# Values estimated by a neural network for possibly hypothetical materials (not simulated directly)

monoclinic lead copper molybdenum fluoride (Pb₂CuMo₂F₁₄) (C2/c) was studied in ML-r2SCAN+U, where its distance to the next conduction band of its spin equals 0.0 eV.
K9Na10La6U3Ni2O26 (Pm) was studied in ML-r2SCAN+U, where its distance to the next conduction band of its spin equals 0.1 eV.
C14H20CoZn2 (P21) was studied in ML-r2SCAN+rVV10, where its distance to the next conduction band of its spin equals 0.0 eV.
Within ML-r2SCAN+U, trigonal francium molybdenum oxide (FrMo₃O₈) (P-3m1) is found to have a distance to the next conduction band of its spin of 0.0 eV.
monoclinic CaTi₂VPbO₈ (P2₁/c) was studied in ML-r2SCAN+U, where its distance to the next conduction band of its spin equals 0.0 eV.
Within ML-r2SCAN+U, rhombohedral BaSrCdNiS₄O₁₆ (R-3) is found to have a distance to the next conduction band of its spin of 0.0 eV.
triclinic ClH₄V(HAsO₄)₂ (P-1) was studied in ML-r2SCAN+U, where its distance to the next conduction band of its spin equals 0.3 eV.
monoclinic K₂Gd₆N₂Te₇ (C2/m) was studied in ML-r2SCAN+rVV10, where its distance to the next conduction band of its spin equals 0.2 eV.
Within ML-r2SCAN+U, triclinic KTlCoCu₃F₁₂ (P-1) is found to have a distance to the next conduction band of its spin of 0.1 eV.
tetragonal LiGdOS (P4/nmm) was studied in ML-r2SCAN, where its distance to the next conduction band of its spin equals 0.0 eV.
rhombohedral BaMn₂(VO₄)₂ (R-3) was studied in ML-r2SCAN+U, where its distance to the next conduction band of its spin equals 0.0 eV.
monoclinic KCrP₂Se₃S₄ (C2) was studied in ML-r2SCAN+rVV10, where its distance to the next conduction band of its spin equals 0.0 eV.